Output of a DFT surrogate for real and hypothetical materials (not simulated directly)

crystal; symmetry; theory; remark; result
In0.5625Al0.4375As–In0.1875Ga0.8125As0.8125P0.1875 heterointerface, strained to AlAs0.25Sb0.75 (001); -; ML-HSE06+SOC; this method failed a lab check; electron barrier from the first layer into the second -0.29 eV
1L tungsten diselenide/antimony (0001); -; ML-r²SCAN+rVV10; -; unrelaxed work of separation 0.26 J/m²
Ca2P4C4Se7S7; P21, #4; ML-r²SCAN; -; hole mass 4.3 m_e
Y4AuC2S(11-23) surface; P-6m2, #187; ML-RPBE; -; adsorption energy of CO by RPBE -1.81 eV
Al0.42Si0.34B0.24O0.57N0.73 glass; -; ML-r²SCAN+rVV10; a learned potential made the glass; density 2.81 g/cm³
ZrGa2/AlGaAs2 (110) Schottky contact; -; ML-r²SCAN with HSE06 band edges; this method failed a lab check; electron barrier 0.76 eV
GaSn2O3(BO3); P21/c, #14; ML-r²SCAN+rVV10; -; shear modulus 50 GPa
Ra2Ca2SbAsO; I4mm, #107; ML-r²SCAN and r²SCAN+rVV10; -; electronic permittivity 7.67